Crystal & Space group & Case & Theory & Remark & Result \\
\hline
orthorhombic Th$_{3}$GeSi & Cmmm & (311) facet & ML-r²SCAN & - & work function 3.26 eV \\
trigonal CoCr$_{3}$Dy$_{4}$C$_{2}$O$_{6}$ & P31m & - & ML-r²SCAN & - & Drude plasma frequency 1.54 eV \\
glassy As$_{26}$Sb$_{60}$Se$_{14}$ & - & - & ML-HSE06 & a learned potential made the glass & predicted band gap excluding tail states 1.26 eV \\
orthorhombic GaZnPS & Pmm2 & (111) facet, from the bulk band edges & ML-HSE06 & - & ionization potential 5.80 eV \\
P4/nmm ZrS(001) on F-43m GaN(110) & - & - & ML-r2SCAN+rVV10 with HSE06 band edges & this method failed a lab check & barrier height Φ$_{Bn}$ 0.59 eV \\
BeCd2O3 & Cmcm & temperature: 300 & ML-r²SCAN & - & Tr(κ$_{L}$)/3 of the isotopically pure material at 300 K (BTE, r2SCAN functional) 6.5 W m⁻¹ K⁻¹ \\
monoclinic La$_{2}$P$_{4}$S$_{13}$ & C2/c & (001) facet & ML-r²SCAN & - & ionization potential 6.59 eV \\
tetragonal Pd$_{6}$HfSc & P4/mmm & - & ML-r²SCAN & - & Drude plasma frequency 3.97 eV \\
glassy Y$_{0.92}$Sr$_{0.08}$O$_{0.584}$N$_{0.584}$ & - & - & ML-r2SCAN+rVV10 & a learned potential made the glass & mass density 4.93 g/cm³ \\
tetragonal W$_{5}$Nb$_{3}$Ti$_{2}$Si$_{8}$Cl$_{22}$ & I$\bar{4}$m2 & - & ML-r²SCAN & - & predicted electronic band gap 0.42 eV \\
hexagonal Ta$_{6}$Th$_{2}$O$_{19}$ & P6$_{3}$/mcm & temperature: 300 K & ML-r²SCAN & - & κ$_{L}$ (isotopically pure) 3.06 W m⁻¹ K⁻¹ \\
tetragonal ZrTmSb & I4/mmm & (001) facet & ML-r2SCAN+D4 & - & surface energy per unit area 1.02 J/m^2 \\
orthorhombic PtPdNb & Cmcm & - & ML-r²SCAN & - & bulk elastic modulus 236 GPa \\
Zn0.25Cd0.75Se/AlAs0.0625Sb0.9375 on Zn0.25Cd0.75Se(001) & - & - & ML-HSE06+SOC & this method failed a lab check & valence band lineup (Zn$_{0.25}$Cd$_{0.75}$Se measured from AlAs$_{0.0625}$Sb$_{0.9375}$) -1.25 eV \\
hexagonal SnCoHf & P$\bar{6}$2m & - & ML-r²SCAN & without LO-TO splitting & highest-frequency Γ mode without LO–TO splitting 250 cm⁻¹ \\
Cr3TiRu & R-3m & (11-23) surface & ML-r²SCAN & - & work function 4.01 eV \\
Sb(0001) on Sr-ended SrHfO3(101) (orthorhombic perovskite structure) & - & - & ML-r2SCAN+rVV10 with HSE06 band edges & - & barrier height Φ$_{Bn}$ 3.75 eV \\
rhombohedral Sr$_{9}$Ca$_{4}$La$_{2}$Si$_{6}$Au$_{18}$ & R$\bar{3}$m & - & ML-r²SCAN & - & rigidity modulus 26.2 GPa \\
SrSnO3/SrZr0.25Ge0.75O3 on LaScO3(001) & - & - & an ML model of a dielectric-dependent hybrid+SOC & this method failed a lab check & conduction band lineup (SrZr$_{0.25}$Ge$_{0.75}$O$_{3}$ measured from SrSnO$_{3}$) 0.62 eV \\
triclinic HfCa$_{4}$N$_{4}$ & P$\bar{1}$ & (01$\bar{1}$) facet, from the bulk band edges & ML-r²SCAN & - & ionization potential 2.54 eV \\
Sb solute in Ni at 500 K & - & - & ML-r²SCAN & - & ΔG$_{seg}$ at grain boundaries -0.75 eV \\
glassy Sb$_{4}$Te$_{58}$S$_{38}$ & - & - & ML-r2SCAN+rVV10 & a learned potential made the glass & mass density 4.74 g/cm³ \\
cubic CuLiTe & F$\bar{4}$3m & substitutional Cl on the Te site ($\mathrm{Cl_{Te}}$), at the allowed chemical potentials that minimize its formation energy & ML-r2SCAN+rVV10 with HSE06 band edges & further charges may be stable & E$_{form}$ (E$_{F}$ at midgap) 2.33 eV \\
rhombohedral BO$_{2}$H & R3m & - & ML-r²SCAN & - & low-frequency dielectric constant 5.40 \\